Neural-network predictions for materials that may not exist.

hexagonal Dy(101̄0)/tetragonal RbAlF₄(001) by ML-r²SCAN+rVV10 with HSE06 band edges (remark: this method failed a lab check; 4f levels left out) → barrier height Φ_Bn 3.8 eV
ZrGe3O8 (P3221) by ML-DFT-r2SCAN → r2SCAN-BTE orientationally averaged lattice thermal conductivity at 300 K in the isotopically pure limit 2.6 W/m-K
Mn2AsTe (I4/mmm), Mn vacancy by ML-r²SCAN with HSE06 band edges (remark: further charges may be stable) → transition level ε(0/-1) measured from the VBM 0.3 eV
Ba2GaSbO6 (P21/c), (010) surface, from the bulk band edges by ML-r²SCAN+U → ionization energy 6.6 eV